Neural-network predictions for materials that may not exist

Li2NbTaS4 (P-6m2) by ML-r²SCAN shifted to the HSE06 gap -> onset of direct absorption at 1 per μm 1.91 eV
LaMo2O7F (P2/c) by ML-r²SCAN shifted to the HSE06 gap -> onset of direct absorption at 1 per μm 4.91 eV
triclinic MgSb₄O₈ (P1) by ML-r²SCAN shifted to the HSE06 gap+SOC -> onset of direct absorption at 1 per μm 3.26 eV
orthorhombic K₂AgAs (Cmcm) by ML-r²SCAN+rVV10 shifted to the HSE06 gap -> onset of direct absorption at 1 per μm 2.20 eV
cubic Tl₃TaS₄ (I4̄3m) by ML-r²SCAN shifted to the HSE06 gap -> onset of direct absorption at 1 per μm 3.35 eV
monoclinic RbNpBr₅ (C2/c) by ML-r²SCAN+rVV10 shifted to the HSE06 gap -> onset of direct absorption at 1 per μm 2.94 eV
monoclinic Na₄CaSO₆ (C2) by ML-r²SCAN shifted to the HSE06 gap -> onset of direct absorption at 1 per μm 5.08 eV
triclinic P₁₃H₁₂F₃N₅ (P1̄) by ML-r²SCAN+rVV10 shifted to the HSE06 gap -> onset of direct absorption at 1 per μm 3.19 eV
monoclinic Mn₂(CO₄)₃ (C2/c) by ML-r²SCAN+U shifted to the HSE06 gap -> onset of direct absorption at 1 per μm 1.85 eV
SrSc2(PO4)2 (P1) by ML-r²SCAN+U shifted to the HSE06 gap -> onset of direct absorption at 1 per μm 4.80 eV
rhombohedral Y₂Te₃ (R3̄) by ML-r²SCAN+rVV10 shifted to the HSE06 gap -> onset of direct absorption at 1 per μm 1.99 eV
triclinic Pb₂Cs₃O₈ (P1̄) by ML-r²SCAN+U shifted to the HSE06 gap -> onset of direct absorption at 1 per μm 2.61 eV
monoclinic K₂Bi(CO₃)(PO₄) (P2₁/m) by ML-r²SCAN shifted to the HSE06 gap -> onset of direct absorption at 1 per μm 5.33 eV
monoclinic NiAl₄GeO₉ (Cc) by ML-r²SCAN+U shifted to the HSE06 gap -> onset of direct absorption at 1 per μm 5.15 eV
Ca2FeO3 (Cm) by ML-r²SCAN+U shifted to the HSE06 gap -> onset of direct absorption at 1 per μm 3.36 eV
orthorhombic AsSb₂O₅ (Pnma) by ML-r²SCAN+U shifted to the HSE06 gap -> onset of direct absorption at 1 per μm 3.77 eV
orthorhombic InTa₂O₆F (Imma) by ML-r²SCAN shifted to the HSE06 gap+SOC -> onset of direct absorption at 1 per μm 4.66 eV
Na5Sr10Ac5Se12O8 (I4/mmm) by ML-r²SCAN+rVV10 shifted to the HSE06 gap -> onset of direct absorption at 1 per μm 3.51 eV
orthorhombic KCs₄Br₅ (Immm) by ML-r²SCAN+rVV10 shifted to the HSE06 gap -> onset of direct absorption at 1 per μm 5.59 eV
AlVS4 (I213) by ML-r²SCAN shifted to the HSE06 gap -> onset of direct absorption at 1 per μm 1.70 eV
monoclinic Sr₅Si₂N₆ (C2/m) by ML-r²SCAN shifted to the HSE06 gap -> onset of direct absorption at 1 per μm 3.19 eV
monoclinic LiHf₂Al₇O₉F₁₂ (P2₁) by ML-r²SCAN shifted to the HSE06 gap -> onset of direct absorption at 1 per μm 7.82 eV
CsBaVTe2S2 (P1) by ML-r²SCAN+rVV10 shifted to the HSE06 gap -> onset of direct absorption at 1 per μm 1.66 eV
trigonal SrRuVO₆ (P312) by ML-r²SCAN shifted to the HSE06 gap -> onset of direct absorption at 1 per μm 2.39 eV
kesterite Cu₂ZnGeTe₄ by ML-r²SCAN shifted to the HSE06 gap -> onset of direct absorption at 1 per μm 0.68 eV
VH3Ge7O3 (P-1) by ML-r²SCAN+rVV10 shifted to the HSE06 gap -> onset of direct absorption at 1 per μm 1.35 eV
orthorhombic Cs₃Li₂I₅ (Pnma) by ML-r²SCAN shifted to the HSE06 gap -> onset of direct absorption at 1 per μm 5.12 eV
triclinic Si₁₂H₁₆Cd₅Cl₂N₂₈O₂ (P1̄) by ML-r²SCAN+rVV10 shifted to the HSE06 gap -> onset of direct absorption at 1 per μm 4.70 eV
hexagonal MnGaO₃ (P6₃cm) by ML-r²SCAN+U shifted to the HSE06 gap -> onset of direct absorption at 1 per μm 2.90 eV
monoclinic C₇H₅BrCo₂ (P2₁/c) by ML-r²SCAN+rVV10 shifted to the HSE06 gap -> onset of direct absorption at 1 per μm 2.73 eV
RbK3Ca4I12 (Im-3) by ML-r²SCAN+rVV10 shifted to the HSE06 gap -> onset of direct absorption at 1 per μm 5.00 eV
Be2Ga3Ge2N7 (I4/m) by ML-r²SCAN shifted to the HSE06 gap -> onset of direct absorption at 1 per μm 3.99 eV